# Approximate values from a learned model for known or invented materials

formula  space group  system  method  remark  result
LaIn2GeAu6I(110) surface  Pca2_1  -  ML-DFT (r2SCAN)  -  E_surf 0.49 J/m^2
Ga4PbSe3S2(11-26) surface  R3m  -  an ML model of the study of adsorption in HSE06 (starting from r2SCAN+rVV10's structures)  -  ΔE_ads(CO) at the HSE06 level -0.27 eV
P63/mmc Pr(0001) on P-3m1 HfS2(0001)  -  -  ML-r2SCAN+rVV10  this method failed a lab check  work of separation (WoS) 1.95 J/m^2
non-crystalline Se0.68S0.16Ge0.11Ga0.05  -  -  an ML model of a learned potential  -  density (d) 3.78 g/cm^3
monoclinic HfZrO4(001) [ferroelectric hafnia (100)]/monoclinic Mg3P2O8(011)  -  -  ML-r2SCAN+rVV10 with HSE06 band edges  -  VBO (HfZrO4 − Mg3P2O8) 0.18 eV
non-crystalline Si0.77Al0.17Zn0.06Ox  -  -  ML-r2SCAN+rVV10  a learned potential made the glass  ΔEf -2.93 eV/atom
Ba2Ca4Nb3Ga3S18  P-31m  -  ML-DFT (r2SCAN)  -  ε(0) 17.8
PdCrO4  Cmcm  neutral V_O, oxygen-rich environment  ML-DFT (r2SCAN)  -  formation energy 2.91 eV
non-crystalline La0.57B0.25Zr0.18O1.59  -  -  ML-r2SCAN+rVV10  a learned potential made the glass  ΔEf -3.52 eV/atom
Sr2Pd2SnO5(010) surface  C2/m  from the bulk band edges  ML-hybrid DFT (HSE06)  -  ionisation energy 4.32 eV
BrF5  Cmc21  (010) surface  ML-DFT (r2SCAN)  -  ionisation energy 9.72 eV
GeMo2N4  I-4m2  -  ML-DFT (LDA)  -  modulus of rigidity 139 GPa